VPt2Au4 in I4/mmm, #139 by ML-r2SCAN meta-GGA -> imaginary part of the dielectric constant due to interband transitions at 5 eV 6.0
TiNbMo2B4 in P4/mmm by ML-r2SCAN meta-GGA -> imaginary part of the dielectric constant due to interband transitions at 5 eV 13